{"compound": "Fe1 Pd1 Sc1", "space_group": "No. 194", "method": "ML-DFT-r2SCAN", "volume-normalized absorption cross section of a small nanosphere in water (700–1350 nm) [μm²/μm³]": 5.19}
{"compound": "Co3 Ni1 Si10", "space_group": "No. 164", "method": "ML-DFT-r2SCAN", "volume-normalized absorption cross section of a small nanosphere in water (700–1350 nm) [μm²/μm³]": 10.3}
{"compound": "Cu9 La2 Pt1", "space_group": "No. 166", "method": "ML-DFT-r2SCAN", "volume-normalized absorption cross section of a small nanosphere in water (700–1350 nm) [μm²/μm³]": 4.38}
{"compound": "Cu1 Fe3 O1", "space_group": "No. 221", "method": "ML-DFT-r2SCAN", "volume-normalized absorption cross section of a small nanosphere in water (700–1350 nm) [μm²/μm³]": 6.20}
{"compound": "SrIrPtGa2", "space_group": "P4/nmm", "method": "ML-DFT-r2SCAN", "volume-normalized absorption cross section of a small nanosphere in water (700–1350 nm) [μm²/μm³]": 5.27}
{"compound": "Ba3Bi2S7", "space_group": "I4/mmm", "method": "ML-DFT-r2SCAN", "volume-normalized absorption cross section of a small nanosphere in water (700–1350 nm) [μm²/μm³]": 13.9}
{"compound": "MgC2AuP", "space_group": "P4/mmm", "method": "ML-DFT-r2SCAN", "volume-normalized absorption cross section of a small nanosphere in water (700–1350 nm) [μm²/μm³]": 9.9}
{"compound": "Ag3 Bi8 Pm3 Y5", "space_group": "No. 186", "method": "ML-r2SCAN+rVV10", "volume-normalized absorption cross section of a small nanosphere in water (700–1350 nm) [μm²/μm³]": 3.91}
{"compound": "PbPd2Si3", "space_group": "Cmmm", "method": "ML-DFT-r2SCAN", "volume-normalized absorption cross section of a small nanosphere in water (700–1350 nm) [μm²/μm³]": 4.55}
{"compound": "Hf3 Nb7", "space_group": "No. 147", "method": "ML-DFT-r2SCAN", "volume-normalized absorption cross section of a small nanosphere in water (700–1350 nm) [μm²/μm³]": 3.57}
{"compound": "Ca1 Mg1 Pd2", "space_group": "No. 225", "method": "ML-DFT-r2SCAN", "volume-normalized absorption cross section of a small nanosphere in water (700–1350 nm) [μm²/μm³]": 3.75}
{"compound": "Ca1 Ni10 Sc1", "space_group": "No. 47", "method": "ML-DFT-r2SCAN", "volume-normalized absorption cross section of a small nanosphere in water (700–1350 nm) [μm²/μm³]": 4.30}